Output of a DFT surrogate for possibly hypothetical materials (not simulated directly)

| formula | space group | functional | formation energy [eV per atom] |
|---|---|---|---|
| O4 Pu1 Tl2 | C2/m, monoclinic | ML-DFT (r2SCAN) | -1.93 |